Properties predicted by machine learning for possibly hypothetical materials.

## LaScNb3CuC4 (space group R-3m), (10-14) surface
ML-r²SCAN results
E_surf: 1.4 J m⁻²

## ZrVSi on F-terminated diamond(110)
ML-r2SCAN with HSE06 band edges results
remark: this method failed a lab check
electron injection barrier: 0.8 eV